Machine-learning estimates, not calculations

{"compound": "orthorhombic HfO2", "space_group": "Pca21, no. 29", "system": "diffusion of interstitial tellurium, polar orthorhombic, net charge +6", "method": "ML-predicted HSE", "migration barrier [eV]": 2.78}
{"compound": "alpha-Al2O3", "space_group": "R-3c", "system": "Fe on Al's site next to a vacancy of Al", "method": "ML-estimated HSE", "pairing energy for neutral pair from neutral constituents (positive if bound) [eV]": 1.02}
{"compound": "alpha-quartz SiO2", "space_group": "P3221", "system": "interstitial Cu next to interstitial K", "method": "ML-HSE", "pairing energy for Cu_i⁻ + K_i⁺ → (Cu_i–K_i)⁰ (positive if bound) [eV]": 1.93}